Compound  Functional  Remark  Hole barrier [eV]
AuSn(10-11) [P63/mmc]/GaP(110) [F-43m] contact  ML-r2SCAN+rVV10 with HSE06 band edges  this method failed a lab check  0.8